Predictions of a model fitted to DFT for materials that may not exist (not calculations).

[ML-r²SCAN] monoclinic SrLi6GdGaS7(100) (space group C2/m): ionization energy = 5.24 eV